Estimates, from a fitted model

For each compound: ML-estimated band-gap energy [eV]; ML-estimated maximum zone-centre phonon frequency [THz]; ML-estimated mean atomic volume [Å³ per atom]
CeGa0.01In2.99S6: 1.12, 10.2, 23
Lu0.58Fe0.42VO4: 2.02, 27.5, 13.0
BaGa2Sn0.92Ge0.08Se6: 2.12, 8.71, 28
Hf2N2Se: 2.67, 18.4, 15.0
(ClH4)2SBr4: 4.92, 72.3, 18.6
Zn4P6N12O: 4.46, 34.9, 11.3
Fe0.12Ga1.88O3: 4.09, 23.0, 10.6
N2NaV: 1.66, 27.7, 13.1
TiCdS3: 1.15, 11.6, 20
AuBrF4: 2.47, 17.8, 17.0
SrTlAgBrO3: 2.02, 17.0, 18.3
Bi3.68Ga0.32Ti3O12: 3.54, 25.2, 13.0
CdAg2GeSe4: 1.42, 8.36, 26
Ga3Ag3Ge7Se20: 2.15, 9.58, 25
CrO8Te3Zn: 2.88, 23.6, 14.0
NaSnS4Bi (Pnnm, no. 58): 1.57, 10.1, 25
GdCd3.76Co0.24B3O10: 3.54, 37.7, 11.8
Ag2PtO3: 1.00, 17.8, 13.1
InSI (indium sulfoiodide): 2.64, 10.2, 32
Pb0.8Ba0.2SO4: 5.03, 35.0, 13.7
Na0.97ScCu0.03Te2: 1.31, 7.10, 28
Cu0.77Ag0.23In5S8: 1.39, 10.8, 23
SrAg0.75Rb0.25F3: 4.95, 13.1, 16.8
Ba5Ca4Dy8O21: 4.87, 18.9, 15.7